Crystal & Space group & System & Method & Surface energy [J/m²] \\
\hline
NaGeAsSe3 & Cc & (100) surface & ML-DFT (r2SCAN) & 0.19 \\
Sc11Al3GaCu2Os4 & P-4m2 & (111) surface & ML-DFT (r2SCAN) & 1.72 \\